Approximate values: calculated results with some random noise added.

With approximate HSE06 hybrid DFT, the metastable transition level ε(0/-) measured down from the CBM for Ba on Hf's site next to Si on Hf's site in monoclinic HfO2 (P21/c) (remark: the host may rearrange around Ba_Hf–Si_Hf(0)) is about 3.5 eV.
For F on O's site next to interstitial H in HfZrO4 (Pc, an ordered alloy), we find the approximate HSE06 hybrid DFT metastable transition level ε(0/-) measured down from the CBM to be 0.46 eV.
Approximate HSE06 hybrid DFT metastable transition level ε(4+/3+) measured down from the CBM for a carbon-on-oxygen substitution adjacent to a calcium-on-hafnium substitution (C_O–Ca_Hf) in baddeleyite-type hafnium oxide (remark: the host may rearrange around C_O–Ca_Hf(+4)): about 2.58 eV.
This section concerns a zinc-site vacancy adjacent to a zinc-site vacancy (V_Zn–V_Zn) in IGZO (InGaZnO4) (P2/m, no. 10, ordered alloy) (remark: v_Zn–v_Zn can rearrange into a lower defect), whose metastable transition level ε(-/2-) measured down from the CBM in approximate HSE06 hybrid DFT is 0.52 eV.
Note that the approximate HSE06 hybrid DFT metastable transition level ε(3+/2+) measured down from the CBM for a fluorine-on-oxygen substitution adjacent to an oxygen-site vacancy (F_O–V_O) in zircon-type ZrSiO4 is 2.26 eV.
For a fluorine-on-oxygen substitution adjacent to a fluorine-on-oxygen substitution (F_O–F_O) in wurtzite beryllium oxide, we find the approximate HSE06 hybrid DFT metastable transition level ε(0/-) measured down from the CBM to be about 0.98 eV.
Next is a carbon-on-oxygen substitution adjacent to a carbon-on-oxygen substitution (C_O–C_O) in ordered Hf0.5Zr0.5O2 (Pc, no. 7, ordered alloy) (remark: a level of C_O–C_O may be missing), where approximate HSE06 hybrid DFT puts the metastable transition level ε(2+/+) measured down from the CBM at about 2.4 eV.
The approximate HSE06 hybrid DFT data give the metastable transition level ε(3+/2+) measured down from the CBM for a germanium-on-lanthanum substitution adjacent to an oxygen-site vacancy (Ge_La–V_O) in hexagonal lanthanum oxide (P-3m1, no. 164) as about 1.48 eV.
We consider B on Ga's site next to a vacancy of As in zinc-blende GaAs (F-43m) (remark: the host may rearrange around B_Ga–v_As(-1); B_Ga–v_As can rearrange into a lower defect), for which the approximate HSE06 hybrid DFT metastable transition level ε(0/-) measured down from the CBM is about 0.5 eV.
The table lists the approximate HSE06 hybrid DFT metastable transition level ε(3+/2+) measured down from the CBM for As on N's site next to interstitial Ga in wurtzite GaN (P63mc) as about 1.1 eV.
Note that the approximate HSE06 hybrid DFT metastable transition level ε(0/-) measured down from the CBM for P on Te's site next to P on Te's site in zinc-blende CdTe (F-43m) (remark: the host may rearrange around P_Te–P_Te(0)) is 0.7 eV.
Next is a silicon-on-yttrium substitution (Si_Y) in bixbyite yttrium oxide, where approximate HSE06 hybrid DFT puts the metastable transition level ε(+/0) measured down from the CBM at 0.03 eV.
Q: What is the approximate HSE06 hybrid DFT metastable transition level ε(+/0) measured down from the CBM for a boron-on-silicon substitution adjacent to a boron-on-silicon substitution (B_Si–B_Si) in hafnon (hafnium silicate) (remark: the host may rearrange around B_Si–B_Si(+1); a lower state of B_Si–B_Si(+1) may be missing; the host may rearrange around B_Si–B_Si(0))? A: about 5.66 eV.
We consider an indium-on-gallium substitution adjacent to an arsenic-site vacancy (In_Ga–V_As) in zinc-blende gallium arsenide, for which the approximate HSE06 hybrid DFT metastable transition level ε(+/0) measured down from the CBM is 0.84 eV.
Within the approximate HSE06 hybrid DFT approximation, the metastable transition level ε(-/2-) measured down from the CBM for a vacancy of O next to a vacancy of O in HfZrO4 (Pc, an ordered alloy) takes the value 0.3 eV.
